# ML estimates for real and hypothetical materials (not calculations)

ML-DFT (r2SCAN) run on Ca₂WTeO₈ in Pnc2 finished: electronic permittivity = 3.6
ML-DFT (r2SCAN) run on AcZnPO in R3̄m finished: electronic permittivity = 7.6
ML-hybrid DFT (HSE06) run on Sr₂CaMgO₄ in P4̄ finished: electronic permittivity = 3.2
ML-hybrid DFT (HSE06) run on CrTe3O12 in P21 finished: electronic permittivity = 4.2
ML-r2SCAN+U and HSE06 run on LiBiCoF₆ in P3̄1c finished: electronic permittivity = 2.6
ML-DFT (r2SCAN) run on ordered Li₀.₅Cs₀.₅Ca₂MgS₄ in C2/m finished: electronic permittivity by r2SCAN = 4.6
ML-DFT (r2SCAN) run on La₃Y₃Ga₂Se₉S₂ in Pnma finished: electronic permittivity = 8
ML-hybrid DFT (HSE06) run on K₂Hg₂(SO₃)Br₄ in P2₁/m finished: electronic permittivity = 3.3
ML-hybrid DFT (HSE06) run on CsLaTa₂O₇ in R3c finished: electronic permittivity = 4.1
ML-DFT (r2SCAN) run on Li₂CaPbF₈ in I4̄ finished: electronic permittivity = 2.4
ML-DFT (r2SCAN) run on ZnBe5N4 in P3m1 finished: electronic permittivity = 4.9
ML-DFT (r2SCAN) run on Ti3SnO8 in Pmmm finished: electronic permittivity by r2SCAN = 6.0
ML-hybrid DFT (HSE06) run on Ca₂ZrSnSi₂O₁₀ in Pna2₁ finished: electronic permittivity = 3.1
ML-DFT (r2SCAN) run on BaSb2 in P21/c finished: electronic permittivity by r2SCAN = 14
ML-r2SCAN+U and HSE06 run on FeV(N2O7)2 in P1 finished: electronic permittivity = 3.0
ML-DFT (r2SCAN) run on PbMnPa₂O₈ in Cmmm finished: electronic permittivity = 6.2
ML-DFT (r2SCAN) run on Zn₃Al₂S₆ in Cm finished: electronic permittivity = 4.9
ML-DFT (r2SCAN) run on Zn₆HgP₃O₁₃ in P1 finished: electronic permittivity by r2SCAN = 3.2
ML-hybrid DFT (HSE06) run on Mn5P5W6O31 in P21212 finished: electronic permittivity = 3.4
ML-DFT (r2SCAN) run on PtHfTeSe₆ in P3̄1c finished: electronic permittivity by r2SCAN = 17
ML-HSE06, on the structure from r2SCAN+U run on Ca2FeTeO6 in P-1 finished: electronic permittivity = 3.7
ML-DFT (r2SCAN) run on Zn₂Ta₂O₇ in Cmcm finished: electronic permittivity by r2SCAN = 4.6
ML-hybrid DFT (HSE06) run on KGaMn₂Si₄O₁₂ in C2/m finished: electronic permittivity = 2.7
ML-DFT (r2SCAN) run on Zn5TeS4 in R3m finished: electronic permittivity by r2SCAN = 6.1
ML-r2SCAN and r2SCAN+rVV10 run on ScInGeS₄ in P2₁ finished: electronic permittivity = 6.9
ML-hybrid DFT (HSE06) run on Sr2Ca3H10 in C2/m finished: electronic permittivity = 3.8
ML-HSE06, on the structure from r2SCAN run on ScNdO₃ in R3̄c finished: electronic permittivity in HSE06 = 4.3
ML-DFT (r2SCAN) run on Mg₅Al₆SnSe₉S₆ in P31m finished: electronic permittivity by r2SCAN = 5.3
ML-r2SCAN and r2SCAN+rVV10 run on BiGaI₆ in P1̄ finished: electronic permittivity = 5.3
ML-hybrid DFT (HSE06) run on La₃GaO₆ in P31m finished: electronic permittivity = 3.7
ML-hybrid DFT (HSE06) run on F₂Fe₃O₈ in P1̄ finished: electronic permittivity = 6.2
ML-hybrid DFT (HSE06) run on ZnMoTeO₆ in P2₁2₁2 finished: electronic permittivity = 4.3